Surrogate-model predictions

Formula, Space group, Case, Functional, Remark, Result
rutile (titanium dioxide), -, Mn_i–Mn_i center, ML-predicted hybrid DFT (HSE06), shallow levels aren't counted, (3+/2+) triple donor level above the valence band 2.11 eV
monoclinic hafnium oxide, -, Fe_i–La_Hf center, estimated hybrid DFT (HSE06), shallow levels aren't counted, (1−/2−) double acceptor level above the valence band 5.56 eV
cuprous oxide, Pn-3m, S_O–N_O center, estimated hybrid DFT (HSE06), shallow levels aren't counted, (2+/1+) double donor level above the valence band 0.16 eV
hafnium silicate, I4_1/amd, V_Si–Sn_Si center, surrogate hybrid DFT (HSE06), shallow levels aren't counted, (1+/0) donor level above the valence band 0.73 eV
wurtzite aluminum nitride, -, P_N–Mg_Al center, ML-estimated hybrid DFT (HSE06), shallow levels aren't counted, (4+/3+) transition level above the valence band 0.44 eV
cubic CeO2, -, Ge on Ce's site next to P on Ce's site, ML-estimated hybrid DFT (HSE06), shallow levels aren't counted, (2+/1+) double donor level above the valence band 0.67 eV
alpha-Al2O3, R-3c, Li on Al's site next to a vacancy of O, ML-predicted hybrid DFT (HSE06), shallow levels aren't counted, acceptor ionization energy (0/1−) 4.63 eV
diamond cubic silicon, -, Cu_i–Pt_Si center, estimated hybrid DFT (HSE06), shallow levels aren't counted, (1+/0) donor level above the valence band 0.47 eV